## C(100) [Fd-3m]/KErTe2(10-14) [R-3m]
ML-r2SCAN+rVV10 with HSE06 band edges results
remark: 4f levels left out
ΔEv (C relative to KErTe2): -0.68 eV

## TiO2(101) [I41/amd]/Sb2Te2Se(0001) [R-3m]
ML-r2SCAN+rVV10 with HSE06 band edges results
ΔEv (TiO2 relative to Sb2Te2Se): -3.41 eV